Estimates for ideal, clean interfaces

{"compound": "CuAlO2 (11-20) (R-3m)/MoS2 (0001) (P63/mmc) interface", "method": "ML-predicted r²SCAN+rVV10", "work of interfacial separation [J m⁻²]": 0.52}
{"compound": "P (010) (Cmce)/MgAl2O4 (110) (Fd-3m) interface", "method": "ML-predicted r²SCAN+rVV10", "work of interfacial separation [J m⁻²]": 0.38}
{"compound": "Fm-3m Ir(111) on P21/m ZrSe3(001)", "method": "ML-predicted r²SCAN+rVV10", "remark": "this method failed a lab check: work of separation", "work of interfacial separation [J m⁻²]": 1.48}
{"compound": "TiS3 (10-1) (P21/m)/Ga2Se3 (010) (Cc) interface", "method": "ML-predicted r²SCAN+rVV10", "work of interfacial separation [J m⁻²]": 0.3}
{"compound": "Pm-3m VIr3(110) on Fd-3m HfMo2(110)", "method": "ML-predicted r²SCAN+rVV10", "work of interfacial separation [J m⁻²]": 6.41}
{"compound": "HfS2 (0001) (P-3m1)/CsS (011) (Immm) interface", "method": "ML-predicted r²SCAN+rVV10", "work of interfacial separation [J m⁻²]": 0.31}
{"compound": "TiC (110) (rock salt type)/Pd (001) interface", "method": "ML-predicted r²SCAN+rVV10", "remark": "this method has passed no lab check, and failed one on pairs that react", "work of separation (WoS) [J m⁻²]": 4.34}
{"compound": "Pnma Ni2Si(100) on Fdd2 Sr3As4(010)", "method": "ML-predicted r²SCAN+rVV10", "remark": "this method failed a lab check: work of separation", "work of interfacial separation [J m⁻²]": 1.73}
{"compound": "Ni (110) (Fm-3m)/Bi2MgO6 (110) (P42/mnm) interface", "method": "ML-predicted r²SCAN+rVV10", "remark": "this method failed a lab check: work of separation", "work of interfacial separation [J m⁻²]": 4.44}
{"compound": "SrF2 (111) (Fm-3m)/Rb2SnCl6 (111) (Fm-3m) interface", "method": "ML-predicted r²SCAN+rVV10", "work of interfacial separation [J m⁻²]": 0.32}
{"compound": "MnSb (10-10) (P63/mmc)/SrS (100) (Fm-3m) interface", "method": "ML-predicted r²SCAN+rVV10", "remark": "this method failed a lab check: work of separation", "work of interfacial separation [J m⁻²]": 0.37}
{"compound": "MnTe (0001) (P63/mmc)/Be2C (111) (Fm-3m) interface", "method": "ML-predicted r²SCAN+rVV10", "work of interfacial separation [J m⁻²]": 0.37}
{"compound": "HoHg (110) (Pm-3m)/TiIr3 (111) (Pm-3m) interface", "method": "ML-predicted r²SCAN+rVV10", "work of interfacial separation [J m⁻²]": 3.36}
{"compound": "Sn(100) on TiSi(110) (FeB structure)", "method": "ML-predicted r²SCAN+rVV10", "remark": "this method has passed no lab check, and failed one on pairs that react", "work of separation (WoS) [J m⁻²]": 1.59}
{"compound": "Rb2CaH4 (001) (I4/mmm)/SrCuAs (10-10) (P63/mmc) interface", "method": "ML-predicted r²SCAN+rVV10", "work of interfacial separation [J m⁻²]": 0.75}
{"compound": "TiB2 (10-12) (P6/mmm)/FeNi (101) (P4/mmm) interface", "method": "ML-predicted r²SCAN+rVV10", "work of interfacial separation [J m⁻²]": 4.39}
{"compound": "Mo2C (101) (Pbcn)/NbO (110) (Pm-3m) interface", "method": "ML-predicted r²SCAN+rVV10", "work of interfacial separation [J m⁻²]": 3.74}
{"compound": "HfN (100) (Fm-3m)/ZnSb2O6 (100) (P42/mnm) interface", "method": "ML-predicted r²SCAN+rVV10", "remark": "this method failed a lab check: work of separation", "work of interfacial separation [J m⁻²]": 3.57}
{"compound": "P6/mmm NbAu2(10-10) on Pm-3m ZrRu(100)", "method": "ML-predicted r²SCAN+rVV10", "work of interfacial separation [J m⁻²]": 4.87}
{"compound": "Nb (110) (Im-3m)/ZrSi (111) (Cmcm) interface", "method": "ML-predicted r²SCAN+rVV10", "work of interfacial separation [J m⁻²]": 3.72}
{"compound": "SrO2 (001) (I4/mmm)/Li2CeP2 (0001) (P-3m1) interface", "method": "ML-predicted r²SCAN+rVV10", "work of interfacial separation [J m⁻²]": 0.67}
{"compound": "ZrGe2 (010) (Cmcm)/MnIr (110) (P4/mmm) interface", "method": "ML-predicted r²SCAN+rVV10", "work of interfacial separation [J m⁻²]": 4.55}
{"compound": "TmTl (110) (Pm-3m)/SiC2N4 (110) (Pn-3m) interface", "method": "ML-predicted r²SCAN+rVV10", "remark": "this method failed a lab check: work of separation", "work of interfacial separation [J m⁻²]": 1.29}
{"compound": "Pm-3m Ti3InN(100) on Pmmn Cu3Al(021)", "method": "ML-predicted r²SCAN+rVV10", "work of interfacial separation [J m⁻²]": 2.87}
{"compound": "Ti5Si3 (10-10) (P63/mcm)/Cs2SnCl6 (110) (Fm-3m) interface", "method": "ML-predicted r²SCAN+rVV10", "remark": "this method failed a lab check: work of separation", "work of interfacial separation [J m⁻²]": 1.84}
{"compound": "F-43m ZnS(111)B on R-3m Ca2AsI(0001)", "method": "ML-predicted r²SCAN+rVV10", "work of interfacial separation [J m⁻²]": 0.22}
{"compound": "Cr5B3 (001) (I4/mcm)/CaTiO3 (010) (Pnma) interface", "method": "ML-predicted r²SCAN+rVV10", "remark": "this method failed a lab check: work of separation", "work of interfacial separation [J m⁻²]": 3.9}
{"compound": "Zr3Al3C5 (0001) (P63/mmc)/GeO2 (10-10) (P3121) interface", "method": "ML-predicted r²SCAN+rVV10", "remark": "this method failed a lab check: work of separation", "work of interfacial separation [J m⁻²]": 3.71}
{"compound": "P-6m2 WN(10-10) on I-42d MgGeP2(001)", "method": "ML-predicted r²SCAN+rVV10", "remark": "this method failed a lab check: work of separation", "work of interfacial separation [J m⁻²]": 1.28}
{"compound": "ZrRh3 (110) (Pm-3m)/CaHCl (001) (P4/nmm) interface", "method": "ML-predicted r²SCAN+rVV10", "remark": "this method failed a lab check: work of separation", "work of interfacial separation [J m⁻²]": 0.75}
{"compound": "PbS (100) (Fm-3m)/CdSnP2 (100) (I-42d) interface", "method": "ML-predicted r²SCAN+rVV10", "work of interfacial separation [J m⁻²]": 0.38}
{"compound": "Si-ended CoSi (111) (FeSi type)/Zr (0001) interface", "method": "ML-predicted r²SCAN+rVV10", "remark": "this method has passed no lab check, and failed one on pairs that react", "work of separation (WoS) [J m⁻²]": 4.66}